Surrogate-model predictions

Calculations on Cd(0001) on BaO-ended BaZrO3(001) (cubic perovskite structure) with ML-estimated r²SCAN+rVV10 (remark: this method failed a lab check: a work of adhesion's change between two substrates) yield a work of separation of 0.63 J/m².
With ML-estimated r²SCAN+rVV10, we obtain for Li(110) [Im-3m]/SrTl(110) [Pm-3m] a work of separation of 1.13 J/m².
With ML-estimated r²SCAN+rVV10, we obtain for GaSe(0001) [P-6m2]/Ca4P2O(001) [I4/mmm] a work of separation of 0.37 J/m².
With ML-estimated r²SCAN+rVV10, we obtain for ScGe2(010) [Cmcm]/ZnTe(110) [F-43m] (remark: this method failed a lab check: work of separation) a work of separation of 0.97 J/m².
With ML-estimated r²SCAN+rVV10, we obtain for La(100) [Fm-3m]/MgPd(111) [Pm-3m] a work of separation of 2.99 J/m².
With ML-estimated r²SCAN+rVV10, we obtain for MoN(10-10) [P63mc]/ZnSb(100) [Pbca] (remark: this method failed a lab check: work of separation) a work of separation of 1.46 J/m².
With ML-estimated r²SCAN+rVV10, we obtain for BP(110) [F-43m]/RbCaF3(110) [Pm-3m] a work of separation of 1.04 J/m².
Calculations on NbO(100) [Pm-3m]/Ir3Ge7(100) [Im-3m] with ML-estimated r²SCAN+rVV10 yield a work of separation of 3.63 J/m².
With ML-estimated r²SCAN+rVV10, we obtain for Ti3O(10-11) [P-31c]/YNi2(100) [Fd-3m] a work of separation of 3.67 J/m².
Calculations on NdSe(100) [Fm-3m]/PtS2(0001) [P-3m1] with ML-estimated r²SCAN+rVV10 (remark: this method failed a lab check: work of separation) yield a work of separation of 1.31 J/m².
With ML-estimated r²SCAN+rVV10, we obtain for CdS(10-10) [P63mc]/K2O(110) [Fm-3m] a work of separation of 0.82 J/m².
Calculations on As(0001) [R-3m]/TiO2(101) [I41/amd] with ML-estimated r²SCAN+rVV10 (remark: this method failed a lab check: work of separation) yield a work of separation of 0.31 J/m².
With ML-estimated r²SCAN+rVV10, we obtain for Nb3S4(10-10) [P63/m]/TaSi2(10-10) [P6422] a work of separation of 2.64 J/m².
With ML-estimated r²SCAN+rVV10, we obtain for Bi(01-12) [R-3m]/YCu5(0001) [P6/mmm] a work of separation of 1.97 J/m².
Calculations on P63/mcm Ti5Si3(10-10) on Pm-3n Mo3Ge(100) with ML-estimated r²SCAN+rVV10 yield a work of separation of 4.39 J/m².
With ML-estimated r²SCAN+rVV10, we obtain for I4/mmm La2BiO2(101) on R-3m RbTbSe2(0001) (remark: this method failed a lab check: work of separation) a work of separation of 0.54 J/m².
Calculations on Au(111) [Fm-3m]/Ni2Ge(001) [Pnma] with ML-estimated r²SCAN+rVV10 yield a work of separation of 2.78 J/m².
With ML-estimated r²SCAN+rVV10, we obtain for P-62m TaN(10-10) on Fm-3m SrCl2(110) (remark: this method failed a lab check: work of separation) a work of separation of 1.02 J/m².
With ML-estimated r²SCAN+rVV10, we obtain for Ti5Si3(10-11) [P63/mcm]/MgB2(10-10) [P6/mmm] a work of separation of 5.01 J/m².
Calculations on Al(111) [Fm-3m]/BaSnO3(100) [Pm-3m] with ML-estimated r²SCAN+rVV10 (remark: this method failed a lab check: work of separation) yield a work of separation of 2.03 J/m².
Calculations on Pna21 ZnGeN2(010) on Pnma GeSe(001) with ML-estimated r²SCAN+rVV10 yield a work of separation of 1.03 J/m².
Calculations on P6/mmm LaCu2(0001) on Fm-3m ThN(111) with ML-estimated r²SCAN+rVV10 yield a work of separation of 2.84 J/m².
With ML-estimated r²SCAN+rVV10, we obtain for KAs(001) [P212121]/HfO2(11-1) [P21/c] a work of separation of 0.5 J/m².
Calculations on TiSe2(0001) [P-3m1]/Nb4N5(100) [I4/m] with ML-estimated r²SCAN+rVV10 yield a work of separation of 1.05 J/m².